Surrogate-model predictions (not calculations).

ML-r²SCAN predicts that LaAsON2 (P1, triclinic) has an estimated band gap of 2.72 eV.